## ErMg(110) on ThRh3(110)
ML-r2SCAN+rVV10 results
remark: this method failed a lab check
work of separation: 4.22 J/m²

## hexagonal CdS(10-10) on Ag2BaSnS4(001)
ML-r2SCAN+rVV10 results
remark: this method failed a lab check
work of separation: 0.52 J/m²

## NiMnSb(111) on CdTe(110)
ML-r2SCAN+rVV10 results
remark: this method failed a lab check
work of separation: 1.45 J/m²

## RbCaF3(100) on Pd(100), coincidence cell 4
ML-r2SCAN+rVV10 results
remark: this method failed a lab check
work of separation: 0.78 J/m²

## Cu2SiSe3(010) on ZnGa2O4(110)
ML-r2SCAN+rVV10 results
remark: this method failed a lab check
work of separation: 1.32 J/m²

## Fm-3m Pt(111) on P-43m Cu3TaS4(100), fit 2
ML-r2SCAN+rVV10 results
remark: this method failed a lab check
work of separation: 1.29 J/m²

## Li(110) on ScVO4(101)
ML-r2SCAN+rVV10 results
remark: this method failed a lab check
work of separation: 1.88 J/m²

## KZnF3(100) on Fe(100)
ML-r2SCAN+rVV10 results
remark: this method failed a lab check
work of separation: 1.76 J/m²

## tetragonal GeO2(100) on TaVO5(010)
ML-r2SCAN+rVV10 results
remark: this method failed a lab check
work of separation: 0.81 J/m²

## Gd2BiO2(103) on AlN(11-20)
ML-r2SCAN+rVV10 results
remark: this method failed a lab check
work of separation: 1.59 J/m²

## R-3m NaInSe2(01-12) on P-421m BaTe3(101), fit 3
ML-r2SCAN+rVV10 results
remark: this method failed a lab check
work of separation: 0.43 J/m²

## Im-3m W(110) on I4/mmm Ca4P2O(001)
ML-r2SCAN+rVV10 results
remark: this method failed a lab check
work of separation: 1.60 J/m²

## Zr(0001) on cubic La(111)
ML-r2SCAN+rVV10 results
remark: this method failed a lab check
work of separation: 2.52 J/m²

## GdScO3(110) on cubic TaN(100), coincidence cell 2
ML-r2SCAN+rVV10 results
remark: this method failed a lab check
work of separation: 2.02 J/m²

## P6/mmm VB2(10-12) on Fm-3m Li3Sb(100), fit 3
ML-r2SCAN+rVV10 results
remark: this method failed a lab check
work of separation: 2.12 J/m²

## BaPd(010) on Ti5Si3(10-10), coincidence cell 3
ML-r2SCAN+rVV10 results
remark: this method failed a lab check
work of separation: 1.76 J/m²

## SiGe(110) on Ga4GeO8(001)
ML-r2SCAN+rVV10 results
remark: this method failed a lab check
work of separation: 1.73 J/m²

## Pm-3m PrCd(100) on Pnma NiGe(001), fit 3
ML-r2SCAN+rVV10 results
remark: this method failed a lab check
work of separation: 2.94 J/m²

## Pm-3m NdCd(110) on I4/mmm Ba2SnO4(001)
ML-r2SCAN+rVV10 results
remark: this method failed a lab check
work of separation: 0.94 J/m²

## HfN(100) on BAs(111)B, coincidence cell 2
ML-r2SCAN+rVV10 results
remark: this method failed a lab check
work of separation: 2.29 J/m²

## TiPtGe(110) on V8N(210)
ML-r2SCAN+rVV10 results
remark: this method failed a lab check
work of separation: 4.43 J/m²

## GaSb(111)A on ZrSiO4(100)
ML-r2SCAN+rVV10 results
remark: this method failed a lab check
work of separation: 0.70 J/m²

## SrTe(100) on SrAu2O4(112)
ML-r2SCAN+rVV10 results
remark: this method failed a lab check
work of separation: 1.60 J/m²

## I41/amd TiO2(101) on P4/nmm Ba2OTe(001), fit 2
ML-r2SCAN+rVV10 results
remark: this method failed a lab check
work of separation: 0.48 J/m²